Estimated by a model fitted to DFT

Compound, Method, Remark, Work of separation (WoS) [J m⁻²]
La(111) bonded to orthorhombic perovskite-type LaGaO₃(010), estimated r²SCAN+rVV10, this method failed a lab check: a work of adhesion's change between two substrates, 3.44